Estimates, from a fitted model

# ML-estimated bandgap [eV]; ML-estimated melting point [kelvin]; ML-estimated hardness [GPa]; ML-estimated ΔH_f [eV/atom]
Rb₀.₀₅Na₀.₉₅OsO₃ = 0.03, 1546, 7.3, -1.4
BaNa2Te4Ge = 1.39, 1069, 1.25, -1.0
Rb₃Pr₃Te₂O₁₂ = 3.76, 1777, 5.1, -2.5
Tb2HfS5 = 1.48, 1890, 4.16, -2.1
Y₁.₉La₀.₁O₃ = 5.74, 2554, 8.5, -3.9
Cd₀.₉₆Hg₀.₀₄Se = 1.54, 1450, 0.82, -0.71
GaN₀.₄P₀.₆ = 1.89, 1599, 11.1, -0.50
NaInS₁.₆₅O₀.₃₅ = 2.88, 1208, 1.78, -1.2